Estimates, from a fitted model

Columns: ML-estimated Debye temperature θ_D [K]; ML-estimated highest optical phonon frequency [meV]; ML-estimated thermal conductivity [W m⁻¹ K⁻¹]; ML-estimated bulk modulus [gigapascals]
Cr$_2$LaO$_2$ is 390 60.5 4.5 120
AlGa$_2$Ta$_5$ is 300 48.2 13 188
BaCu$_2$O$_2$Se$_2$Sn is 240 68.1 1.1 57
NbScSm is 210 26.7 10 65
AlPtY is 240 36.8 16 119
Fe$_2$O$_{11}$PtSr$_3$Zn$_4$ is 380 84.3 2.0 123
Al$_3$Dy$_2$Pt is 330 42.4 14 102
GeSe$_7$Tl$_4$ is 130 35.0 0.39 23.8
As$_2$AuLa is 240 21.9 11 88
Al$_2$LaNi is 340 42.2 19 79
LiAl$_{0.99}$Ga$_{0.01}$Ge is 480 43.2 7.8 61
Bi$_2$I$_{0.28}$Rh$_{3.22}$S$_2$ is 200 43.4 2.5 93
Ga$_2$GeO$_5$ is 520 119 6.3 135
B$_2$CeNPt$_2$ is 330 132 13 200
BaAs2Sn is 210 28.8 1.7 42.5
Sr3ZnRhTl6 is 160 20.1 12 41.8